Nb3WMo4 (P4/mmm, tetragonal) was studied in ML-PBEsol, where its electron-phonon resistivity at 300 K equals 4.9 micro-ohm cm.
In diffusion via vacancies in indium(III) antimonide (InSb) (F-43m, cubic) (ion charge: 3, path: the easiest) was studied in ML-r2SCAN+rVV10 on a learned potential's paths, where its migration barrier equals 1.34 eV.
RbLaSi (P4/nmm) was studied in ML-r2SCAN, where its predicted energy band gap equals 0.12 eV.
The (302) surface plane of RbBaLiTi5O13 (P-1, triclinic) was studied in ML-r2SCAN, where its surface energy per unit area equals 0.58 J m⁻².
Within ML-HSE06 + spin-orbit coupling, the junction between Al0.125Ga0.875As0.375P0.625 and GaAsP (75% P) on GaAs(001) (remark: this method failed a lab check) is found to have a valence band offset ΔE_v (positive if lower in GaAs0.25P0.75) of -0.04 eV.
AgNb3O8 (P2_1/c, monoclinic) was studied in ML-r2SCAN, where its optical dielectric constant calculated with r2SCAN equals 5.87.
Hf6C5 (C2/m) was studied in ML-r2SCAN, where its electron-phonon resistivity at 300 K equals 17.2 micro-ohm cm.
The (11-24) surface plane of scandium monoselenide (ScSe) (P-6m2, hexagonal) was studied in ML-r2SCAN, where its NH3 adsorption energy (r2SCAN) equals -1.40 eV.
the junction between In0.125Al0.875As0.5P0.5 and InGaP (12.5% In) on GaP(001) was studied in ML-HSE06 + spin-orbit coupling (remark: this method failed a lab check), where its valence band offset ΔE_v (positive if lower in In0.125Ga0.875P) equals -0.11 eV.
The Ba vacancy in MgBaCd2S4 (I-42m, tetragonal) (defect formation energy minimized over growth conditions) was studied in ML-r2SCAN+rVV10 with HSE06 band edges (remark: further charges may be stable), where its defect formation enthalpy with the Fermi energy at midgap equals 1.53 eV.
Within ML-r2SCAN, Mn3Nb2Si2Sn3 (I4mm) is found to have an α_V/3 at room temperature of 12.5 ×10⁻⁶ K⁻¹.
An O atom occupying a Sb lattice site in Ca6Sb2AsP (P2_1/c, monoclinic) was studied in ML-HSE06 (remark: further charges may be stable), where its acceptor level (0/−1) above E_v equals 1.65 eV.
Within ML-r2SCAN, the (1-10) surface plane of MgMoO3 (P-1, triclinic) (from the bulk band edges) is found to have a VBM depth below vacuum of 4.86 eV.
Within ML-r2SCAN, the (111) surface of Rb12O5F2 (C2/m) is found to have a VBM depth below vacuum of 1.76 eV.
a Ti(0001) (P6_3/mmc)/Nb2O5(001) (C2/c) stack, lattice match 2 was studied in ML-r2SCAN+rVV10 (remark: this method failed a lab check), where its work of separation equals 4.33 J m⁻².
C17H16BrNO3S (P-1) was studied in ML-r2SCAN+rVV10, where its average electron effective mass equals 8.3 m_e.